ML-r2SCAN predicts that EuSi2 on InP(001) has an energy per unit interface area of -0.26 J/m². ML-r2SCAN gives LaSn3 on InGaP2(001) an energy per unit interface area of -0.04 J/m². ML-r2SCAN predicts that V3B2 on InGaAs2(001) has an energy per unit interface area of 1.35 J/m². ML-r2SCAN gives Pt2Ge on AlGaAs2(001) an energy per unit interface area of 0.23 J/m². ML-r2SCAN predicts that Ti3Ga on ZnO(10-10) has an energy per unit interface area of -3.61 J/m². ML-r2SCAN predicts that NiAs on AlGaAs2(110) has an energy per unit interface area of 0.95 J/m². ML-r2SCAN gives Be2Fe on AlGaSb2(001) an energy per unit interface area of 1.86 J/m². ML-r2SCAN predicts that CuAl2 on InP(110) has an energy per unit interface area of 0.72 J/m². ML-r2SCAN gives GdSi2 on InGaAs2(001) an energy per unit interface area of -0.53 J/m². ML-r2SCAN predicts that Ba on CdTe(110) has an energy per unit interface area of -3.66 J/m². ML-r2SCAN predicts that Mo3Os on Si(100), with S segregated at the interface has an energy per unit interface area of 0.70 J/m². ML-r2SCAN predicts that PdSb on N-terminated diamond(100) has an energy per unit interface area of 4.04 J/m². ML-r2SCAN gives Mo on AlGaN2(0001) an energy per unit interface area of 1.71 J/m². ML-r2SCAN predicts that ScAs on Cd2SeTe(110) has an energy per unit interface area of 0.21 J/m². ML-r2SCAN predicts that HfRu on CdZnTe2(001) has an energy per unit interface area of 0.99 J/m². ML-r2SCAN predicts that TiAl3 on CdSe(0001) has an energy per unit interface area of 0.54 J/m².